Estimates for ideal, clean interfaces

1. CsCl-type SmRh(111)/orthorhombic ScAlN₂(010) [wurtzite (10-10)] interface: estimated r2SCAN+rVV10 (remark: this method failed a lab check: work of separation) work of interfacial separation 2.5 J/m2
2. cubic CaO(100)/orthorhombic CaSO₄(001) interface: estimated r2SCAN+rVV10 work of interfacial separation 0.4 J/m2